A fitted model's guesses for real and hypothetical materials.

With ML-r2SCAN+rVV10, we obtain for triclinic C$_3$H$_{19}$NK$_2$O$_{12}$P$_2$ (P-1) an effective mass of a hole (m*$_h$) of 24.6 m₀. With ML-r²SCAN, we obtain for Ru and Pb on each other's sites in PbRuO3 (Pnma) (charge: 0) a formation energy of a pair of neighbouring anti-site defects of 3.29 eV.